Machine-learning estimates, not calculations

[ML-estimated r²SCAN+rVV10] CuAu3(110)/Sn(101) stack: work of separation = 1.92 J/m^2